Estimated by a model fitted to DFT

We ran estimated r2SCAN on La_C + V_C complex in charge state -2 in 4H-SiC and found that its migration enthalpy is 4.33 eV.